Values estimated by a neural network for real and hypothetical materials:

A F interstitial in AgMg2AlTe4 (I-42m, tetragonal) was studied in an ML model of the study of a defect (r²SCAN+rVV10, against HSE06's band edges, with one trapped carrier's self-interaction removed) (remark: further charges may be stable), where its E_f(defect) at EF = (EV + EC)/2 for the most favorable chemical potentials equals 0.98 eV.
F on S's site in FrCsS (P4/nmm) (in the growth that favours it most) was studied in ML-r²SCAN with HSE06 band edges (remark: further charges may be stable), where its formation energy with the Fermi level at midgap equals -0.03 eV.